Estimated by a model fitted to DFT

| Crystal | Theory | Remark | W_sep [J/m2] |
|---|---|---|---|
| rhombohedral MoB2(10-14) on a hexagonal Zn(0001) substrate | surrogate r2SCAN+rVV10 | - | 2.1 |
| orthorhombic TlI(010) on a tetragonal ZrSiO4(110) substrate | surrogate r2SCAN+rVV10 | - | 0.4 |
| P42/mnm RuO2(110) on R-3m BaGeF6(11-20) | surrogate r2SCAN+rVV10 | this method failed a lab check: work of separation | 0.9 |
| rhombohedral Ga2O3(0001) on an orthorhombic BaBr2(001) substrate | surrogate r2SCAN+rVV10 | - | 1 |
| I4/mmm TiH2(112) on P3121 Te(10-10) | surrogate r2SCAN+rVV10 | this method failed a lab check: work of separation | 1.3 |
| orthorhombic Pb3O4(100) on a cubic NaBr(110) substrate | surrogate r2SCAN+rVV10 | - | 0.4 |
| P63/mmc Cd(10-10) on Pnma PdSi(011) | surrogate r2SCAN+rVV10 | - | 1.8 |
| cubic Au(100) on a tetragonal Ta4N5(100) substrate | surrogate r2SCAN+rVV10 | - | 2.3 |